formula; symmetry; theory; remark; result
amorphous Al58La42 oxide; -; ML-r2SCAN+rVV10; a learned potential made the glass; Young's modulus E 98 GPa
TlInTeO6; P321, trigonal; ML-r2SCAN meta-GGA; -; high-frequency dielectric constant 4.83